Machine-learning estimates, not calculations

At the ML-HSE06 level, interstitial silicon beside phosphorus at a silicon site in zinc-blende SiGe (F-43m) (an ordered alloy) shows a Fermi-level-dependent binding energy at the valence band's top of -0.61 eV.
At the surrogate HSE06 level, Sr on Al's site next to interstitial Ni in wurtzite AlN shows a binding energy at E_F = mid-gap of 0.85 eV.
According to ML-predicted HSE06, As on the Al site paired with a N interstitial in theta-Al2O3 (remark: shallow levels aren't counted) has a +3/+2 level relative to the VBM of 0.89 eV.
At the estimated HSE06 level, a complex of Ca replacing a Si atom and a C interstitial in silicon shows an energy released by the reaction Ca_Si(-1) + C_i(0) → Ca_Si–C_i(-1) of 1.51 eV.